Rough figures, taken from calculations and perturbed at random

Task: estimate the approximate HSE06 result for the Hf_Al-V_Al pair in alpha-Al2O3 in R-3c.
Answer: transition level below conduction band (0/-1) 6.03 eV

Q: What does approximate HSE06 give for N on O's site next to Si on Hf's site in hafnon (HfSiO4)?
A: The +3/+1 transition level relative to the CBM (downward) is 5.7 eV.

Task: estimate the approximate HSE06 result for the F-on-N substitution in the first coordination shell of Sn on the Ga sublattice in wurtzite GaN.
Answer: E_C − ε(+3/+1) 2.14 eV

Q: What does approximate HSE06 give for Mg on the Hf site paired with a Sn atom occupying a Hf site in monoclinic HfO2?
A: The distance of the -2/-4 level below the conduction band is 0.86 eV.